Estimated by a model fitted to DFT

Formula & Space group & Case & Theory & Result \\
\hline
hexagonal GaN & - & In–Ti defect pair (InGa–TiGa) & estimated DFT-HSE06 & binding energy (positive if they attract) (In_Ga(0) + Ti_Ga(+1) → In_Ga–Ti_Ga(+1)) 0.07 eV \\
C & Fd-3m, No. 227 & Ti–Zn defect pair (TiC–ZnC) & ML-predicted DFT-HSE06 & binding energy (positive if they attract) (Ti_C(+1) + Zn_C(+1) → Ti_C–Zn_C(+2)) 3.82 eV \\
4H-CSi & - & Ge–Fe defect pair ($\mathrm{Ge_{Si}}$–$\mathrm{Fe_{i}}$) & ML-DFT-HSE06 & binding energy (positive if they attract) (Ge_Si(0) + Fe_i(+1) → Ge_Si–Fe_i(+1)) -0.06 eV \\
GaInO$_4$Zn & P2/m, No. 10 & Mg–Zr defect pair (MgIn–ZrIn), an ordered alloy & ML-predicted DFT-HSE06 & binding energy (positive if they attract) (Mg_In(-1) + Zr_In(+1) → Mg_In–Zr_In(0)) 0.44 eV \\
anatase (O$_2$Ti) & - & Si–vacancy defect pair (SiO–VTi) & ML-predicted DFT-HSE06 & binding energy (positive if they attract) (Si_O(+6) + v_Ti(-4) → Si_O–v_Ti(+2)) 5.08 eV \\
2H-MoS$_2$ & P6$_3$/mmc, No. 194 & Cl–O defect pair (ClS–OS) & ML-DFT-HSE06 & binding energy (positive if they attract) (Cl_S(0) + O_S(0) → Cl_S–O_S(0)) 0.17 eV \\
low quartz (O$_2$Si) & - & As–Y defect pair (AsSi–YSi) & ML-predicted DFT-HSE06 & binding energy (positive if they attract) (between neutral defects) 4.08 eV \\
rhombohedral perovskite AlLaO$_3$ & - & Mg–Fe defect pair ($\mathrm{Mg_{La}}$–$\mathrm{Fe_{i}}$) & surrogate DFT-HSE06 & binding energy (positive if they attract) (Mg_La(-1) + Fe_i(+1) → Mg_La–Fe_i(0)) 0.93 eV \\